H6 Li1 Rb3 S6 Tl2 (I4/m); ML-r2SCAN+rVV10 shifted to the HSE06 gap; refractive index at 589 nm (across c): 2.2
Al4 Cd1 Sb4 Se1 (R3m); ML-r2SCAN+rVV10 shifted to the HSE06 gap; refractive index at 589 nm (across c): 3.5
YMg3P3 (R-3); ML-r2SCAN shifted to the HSE06 gap; refractive index at 589 nm (across c): 3.3
Bi2 Ga2 K2 O7 (P-3m1); ML-r2SCAN shifted to the HSE06 gap; refractive index at 589 nm (across c): 1.9
F6 Na1 Rb1 Sn1 (P312); ML-r2SCAN shifted to the HSE06 gap+SOC; refractive index at 589 nm (across c): 1.4
Ba3Bi2Te2S4 (R-3m); ML-r2SCAN+rVV10 shifted to the HSE06 gap; refractive index at 589 nm (across c): 3.8
Ca1 Mn1 O8 Te2 (R-3); ML-r2SCAN+U shifted to the HSE06 gap; refractive index at 589 nm (across c): 2.0
B2 Ca1 O6 Pb2 (P-3); ML-r2SCAN+rVV10 shifted to the HSE06 gap; refractive index at 589 nm (across c): 2.0
C1 F5 Ga1 In1 K1 Y1 (P3m1); ML-r2SCAN shifted to the HSE06 gap; refractive index at 589 nm (across c): 2.1
Ge5 Pt5 V4 (I-4); ML-r2SCAN shifted to the HSE06 gap; refractive index at 589 nm (across c): 5.9
F6 O1 Ra4 (P42/nmc); ML-r2SCAN shifted to the HSE06 gap; refractive index at 589 nm (across c): 1.6
Ag6 Cd1 F8 (R-3); ML-r2SCAN shifted to the HSE06 gap; refractive index at 589 nm (across c): 1.9
Cu1 Sc1 Te2 (I-42d); ML-r2SCAN shifted to the HSE06 gap; refractive index at 589 nm (across c): 3.6
Ba1 F6 Hg1 V1 (P312); ML-r2SCAN+U shifted to the HSE06 gap; refractive index at 589 nm (across c): 1.6
ScInTeO6 (P-31c); ML-r2SCAN shifted to the HSE06 gap; refractive index at 589 nm (across c): 2.0
H1 Pa1 Po2 (R3m); ML-r2SCAN+rVV10 shifted to the HSE06 gap; refractive index at 589 nm (across c): 4.5
Bi1 O6 Rh1 Sr2 (R-3); ML-r2SCAN shifted to the HSE06 gap; refractive index at 589 nm (across c): 2.9
Mg2Fe3CrO8 (R-3m); ML-r2SCAN+U shifted to the HSE06 gap; refractive index at 589 nm (across c): 2.1
Br2 F4 Na2 Pt1 (I4/mmm); ML-r2SCAN+rVV10 shifted to the HSE06 gap; refractive index at 589 nm (across c): 1.8
Sr5Sn4O15 (P-3c1); ML-r2SCAN shifted to the HSE06 gap; refractive index at 589 nm (across c): 1.9
O9 Rh1 Tb3 W1 (P63); ML-r2SCAN shifted to the HSE06 gap; refractive index at 589 nm (across c): 2.3
NaAc4Ag3O8 (R-3m); ML-r2SCAN shifted to the HSE06 gap; refractive index at 589 nm (across c): 2.1
I6 K1 Pb1 Y1 (P-31c); ML-r2SCAN shifted to the HSE06 gap+SOC; refractive index at 589 nm (across c): 2.3
TlGdS2 (R-3m); ML-r2SCAN+rVV10 shifted to the HSE06 gap; refractive index at 589 nm (across c): 2.8
Ho3LiSiSe7 (P63); ML-r2SCAN shifted to the HSE06 gap; refractive index at 589 nm (across c): 2.9
Cl6 In2 Mg1 Np1 (R3); ML-r2SCAN+rVV10 shifted to the HSE06 gap; refractive index at 589 nm (across c): 2.0
Br6 Gd1 K2 Tl1 (R3); ML-r2SCAN+rVV10 shifted to the HSE06 gap; refractive index at 589 nm (across c): 1.8
Lu4CrI6 (P4/mnc); ML-r2SCAN+U+rVV10 shifted to the HSE06 gap; refractive index at 589 nm (across c): 2.6
At1 F2 K1 (R-3m); ML-r2SCAN shifted to the HSE06 gap; refractive index at 589 nm (across c): 1.6
Dy2(CN2)3 (R-3c); ML-r2SCAN shifted to the HSE06 gap; refractive index at 589 nm (across c): 1.7
F3 Gd1 Te6 (R-3c); ML-r2SCAN shifted to the HSE06 gap+SOC; refractive index at 589 nm (across c): 3.5
Au2 Cu1 O2 Rb1 (I4/mmm); ML-r2SCAN+rVV10 shifted to the HSE06 gap; refractive index at 589 nm (across c): 2.5